# Approximate values from a learned model for possibly hypothetical materials (not first-principles results)

Calculations on tetragonal Sr₂ZnN₂(110) on Ruddlesden-Popper Ba₂ZrS₄(001) with ML-r2SCAN+rVV10 (remark: this method failed a lab check) yield an interface separation energy of 0.71 J/m2. Calculations on cubic SrO(100) on hexagonal MoTe₂(0001), lattice match 2 with ML-r2SCAN+rVV10 (remark: this method failed a lab check) yield an interface separation energy of 0.39 J/m2. With ML-r2SCAN+rVV10, we obtain for monoclinic ScAl₃N₄(010) [wurtzite (11-20)] on monoclinic YNbO₄(010) (remark: this method failed a lab check) an interface separation energy of 2.38 J/m2. With ML-r2SCAN+rVV10, we obtain for hexagonal FeSn(0001) on cubic K₂O(110), lattice match 2 (remark: this method failed a lab check) an interface separation energy of 1.13 J/m2. Calculations on P-AuBr(001) on chalcopyrite MgGeAs₂(100) with ML-r2SCAN+rVV10 (remark: this method failed a lab check) yield an interface separation energy of 0.27 J/m2. Calculations on cubic Si(100) on cubic SrTe(100) with ML-r2SCAN+rVV10 (remark: this method failed a lab check) yield an interface separation energy of 0.76 J/m2. With ML-r2SCAN+rVV10, we obtain for orthorhombic NiGe(101) on cubic Ca₃BiN(100), lattice match 2 (remark: this method failed a lab check) an interface separation energy of 1.69 J/m2. Calculations on hexagonal WN(10-10) on tetragonal WSi₂(001), lattice match 3 with ML-r2SCAN+rVV10 (remark: this method failed a lab check) yield an interface separation energy of 1.98 J/m2. Calculations on monoclinic Ni₃Sn₄(20-1) on CaGeSb₂(110) (I-42d) with ML-r2SCAN+rVV10 (remark: this method failed a lab check) yield an interface separation energy of 1.36 J/m2. Calculations on orthorhombic NiSi(111) on orthorhombic GeSe(100) with ML-r2SCAN+rVV10 (remark: this method failed a lab check) yield an interface separation energy of 1.41 J/m2. Calculations on wurtz-stannite Cu₂HgSiS₄(010) on cubic TiPtGe(110) with ML-r2SCAN+rVV10 (remark: this method failed a lab check) yield an interface separation energy of 1.53 J/m2. With ML-r2SCAN+rVV10, we obtain for cubic BP(110) on cubic ZrO₂(110), lattice match 2 (remark: this method failed a lab check) an interface separation energy of 1.44 J/m2.